ML estimates for possibly hypothetical materials (not calculations).

formula  space group  method  density of states at the Fermi energy [per eV per atom]
La17Al12  I-43m  ML-r²SCAN  0.73